Estimates, from a fitted model

# ML-estimated bandgap [eV]; ML-estimated hardness [GPa]; ML-estimated thermal conductivity [W/(m K)]; ML-estimated formation enthalpy [eV/atom]
Ba2SbN3 is 1.68, 4.41, 2.9, -0.60
AgInGeS4 is 2.58, 2.62, 0.9, -0.54
SrLi4B2O4.2S1.8 is 5.05, 3.35, 2.4, -2.4
In0.8Ga1.2HgS4 is 2.66, 2.43, 1.2, -0.68
Cu3Sb0.37As0.63S4 is 1.11, 2.66, 2.5, -0.25
Ca2NiO6H6 is 4.36, 2.94, 3.8, -1.7
Ag3Er2KTe5 is 1.26, 1.29, 0.64, -0.9
BaAl3.92Ga0.08Se7 is 3.38, 3.21, 0.69, -1.3